{"compound": "tetragonal silver mercury aluminum sulfide AgHg2AlS4", "space_group": "I-42m", "system": "vanadium dopant on a Hg site", "method": "ML-DD-RSH-CAM", "remark": "further charges may be stable", "(+1/0) donor level above the valence band [eV]": 1.32}
{"compound": "triclinic C15H8O7S", "space_group": "P-1", "system": "C_H", "method": "ML-DD-RSH-CAM", "remark": "further charges may be stable", "(+1/0) donor level above the valence band [eV]": 1.87}
{"compound": "orthorhombic Ca2PO3N", "space_group": "Pnma", "system": "Ca_i", "method": "ML-r²SCAN with HSE06 band edges", "remark": "further charges may be stable", "(+1/0) donor level above the valence band [eV]": 4.57}
{"compound": "trigonal barium zinc arsenide BaZn2As2", "space_group": "P-3m1", "system": "As_Zn", "method": "ML-hybrid DFT (HSE06)", "remark": "further charges may be stable", "(+1/0) donor level above the valence band [eV]": 0.57}
{"compound": "BaSr4Au2O8", "space_group": "I4/mmm", "system": "O vacancy", "method": "ML-DD-RSH-CAM", "remark": "further charges may be stable", "(+1/0) donor level above the valence band [eV]": 2.25}
{"compound": "rhombohedral thallium strontium sulfide Tl2SrS2", "space_group": "R-3m", "system": "S_i", "method": "ML-r²SCAN+rVV10 with HSE06 band edges", "remark": "further charges may be stable", "(+1/0) donor level above the valence band [eV]": 0.01}
{"compound": "orthorhombic GaCa2AsN4", "space_group": "Pmn2_1", "system": "S_As", "method": "ML-r²SCAN with HSE06 band edges", "remark": "further charges may be stable", "(+1/0) donor level above the valence band [eV]": 2.47}
{"compound": "orthorhombic In2MgK2Cs2As4", "space_group": "Pccm", "system": "V_In", "method": "ML-hybrid DFT (HSE06)", "remark": "further charges may be stable", "(+1/0) donor level above the valence band [eV]": 0.77}
{"compound": "tetragonal titanium tin oxide TiSn2O4", "space_group": "P4_2/mbc", "system": "F_O", "method": "ML-hybrid DFT (HSE06)", "remark": "further charges may be stable", "(+1/0) donor level above the valence band [eV]": 1.42}
{"compound": "trigonal MgSr2BaSi2O8", "space_group": "P-3m1", "system": "Co_Mg", "method": "ML-hybrid DFT (HSE06)", "remark": "further charges may be stable", "(+1/0) donor level above the valence band [eV]": 1.20}
{"compound": "monoclinic SnTeS4", "space_group": "P2/m", "system": "S_Te", "method": "ML-r²SCAN with HSE06 band edges", "remark": "further charges may be stable", "(+1/0) donor level above the valence band [eV]": 0.30}
{"compound": "orthorhombic barium strontium sulfide Ba3Sr4S7", "space_group": "Immm", "system": "V_S", "method": "ML-hybrid DFT (HSE06)", "remark": "further charges may be stable", "(+1/0) donor level above the valence band [eV]": 2.99}
{"compound": "monoclinic barium hafnium zirconium oxide Ba2Hf2ZrO8", "space_group": "C2/c", "system": "Cl_O", "method": "ML-r²SCAN with HSE06 band edges", "remark": "further charges may be stable", "(+1/0) donor level above the valence band [eV]": 4.77}
{"compound": "triclinic CaAs2F12", "space_group": "P1", "system": "V_F", "method": "ML-hybrid DFT (HSE06)", "remark": "further charges may be stable", "(+1/0) donor level above the valence band [eV]": 4.60}
{"compound": "In2Ge2O7", "space_group": "Fd-3m", "system": "Sn on In's site", "method": "ML-hybrid DFT (HSE06)", "remark": "further charges may be stable", "(+1/0) donor level above the valence band [eV]": 3.11}
{"compound": "trigonal BiYO2S", "space_group": "P3m1", "system": "V_O", "method": "ML-r²SCAN with HSE06 band edges", "remark": "further charges may be stable", "(+1/0) donor level above the valence band [eV]": 1.96}